Rough figures, taken from calculations and perturbed at random.

With the approximate r²SCAN functional, the binding energy (positive if they attract) (Sn_Hf(0) + W_Hf(+2) → Sn_Hf–W_Hf(+2)) for Sn on Hf's site next to W on Hf's site in monoclinic HfO2 (P21/c) works out to about 0.2 eV.
Using approximate HSE, we find that the binding energy (positive if they attract) (v_As(0) + v_B(-1) → v_As–v_B(-1)) for the V_{As}-V_{B} associate in cubic BAs (F-43m, No. 216) (remark: v_As–v_B(-1) can rearrange into a lower defect; v_As–v_B can rearrange into a lower defect; v_As(0) can rearrange into a lower defect) is about 2.45 eV.
Turning to the Ba_{Hf}-V_{O} associate in monoclinic HfO2 (P21/c, No. 14), the approximate HSE binding energy (positive if they attract) (Fermi level at the conduction band's bottom) amounts to about 0.19 eV.
For reference, the approximate r²SCAN binding energy (positive if they attract) (F_O(0) + Zr_Y(+1) → F_O–Zr_Y(+1)) for the F_{O}-Zr_{Y} associate in cubic Y2O3 is 0.3 eV.
As for N on O's site next to a vacancy of O in rutile GeO2 (P42/mnm), the binding energy (positive if they attract) (N_O(0) + v_O(+2) → N_O–v_O(+2)) with approximate PBE0 comes out at 0.3 eV.
This section concerns interstitial C next to interstitial H in 4H-SiC (P63mc), whose binding energy (positive if they attract) (C_i(0) + H_i(-1) → C_i–H_i(-1)) in approximate HSE is 1.98 eV.
Modelling the Al_{Ti}-H_{i} associate in antiferrodistortive SrTiO3 (remark: sensitive to the host's soft mode; the perfect host can distort, which the reference lacks) with approximate HSE, one finds that the binding energy (positive if they attract) (Fermi level at the host's own trapped hole's level) is 0.00 eV.
Turning to the Hf_{La}-H_{i} associate in hexagonal La2O3 (remark: a level of Hf_La–H_i(-2) may be missing), the approximate PBE0 binding energy (positive if they attract) (Hf_La(-1) + H_i(-1) → Hf_La–H_i(-2)) amounts to -0.3 eV.
For the binding energy (positive if they attract) (Fermi level at the conduction band's bottom) for the B_{C}-H_{i} associate in 4H-SiC, the approximate HSE value is -0.72 eV.
